ML estimates.

compound	space group	method	remark	result
Li3H2At	I4/mmm, tetragonal	ML-DFT-r2SCAN	-	mean electron effective mass 0.46 m_e
InAlAs2(001) with a Mo3Ge overlayer	-	ML-r²SCAN with HSE06 band edges	this method failed a lab check	electron barrier 0.56 eV
Si0.4375Ge0.5625/Si0.15625Ge0.84375 on Si0.95Ge0.05(110)	-	ML-HSE06 + spin-orbit coupling	this method failed a lab check	electron barrier from the first layer into the second 0.02 eV
Fm-3m PbSe(110) grown on P4mm PbTiO3(100)	-	ML-r²SCAN+rVV10 with HSE06 band edges	-	valence offset (film less substrate) 1.74 eV